1. orthorhombic CsGe3As3 in Pnma: ML-HSE predicted band gap 1.31 eV
2. triclinic DyNaSeO in P-1: ML-DD-r2SCANH (remark: 4f levels left out) predicted band gap 4.42 eV
3. Zn3AlPS3 in R3m: ML-G0W0 with spin-orbit coupling predicted band gap 3.46 eV
4. orthorhombic In2Pa3Cs4Se3S6 in Amm2: ML-HSE predicted band gap 0.05 eV